Neural-network predictions for real and hypothetical materials (not simulated directly):

the Pt-Ga compound Pt$_2$Ga$_3$ (I4/mmm) was studied in ML-r2SCAN meta-GGA, where its energy of the lowest-lying plasmon equals 16 eV.
Within ML-r²SCAN+rVV10, Ba$_2$GeN (Pnma) is found to have an elastic stiffness constant C$_{33}$ of 67 GPa.
monoclinic Ga$_2$O$_3$(100) deposited on cubic InAs(110) was studied in ML-r²SCAN+rVV10 with HSE06 band edges, where its conduction-band edge of the film above that of the substrate equals 1.2 eV.
Within ML-r2SCAN meta-GGA, the Sr-Pt-Au-Dy compound Sr$_2$PtAu$_3$Dy$_4$ (P$\bar{1}$) is found to have an imaginary part of the dielectric constant due to interband transitions at 1.5 eV of 20.